Al5Si5Ge8Rh2 in C2/m, No. 12 by ML-r2SCAN => bulk modulus 90 GPa
glassy tantalum titanium scandium oxide (Ta0.54Ti0.31Sc0.15O2.195) by ML-r2SCAN (remark: a learned potential made the glass) => estimated gap with tail states 3.2 eV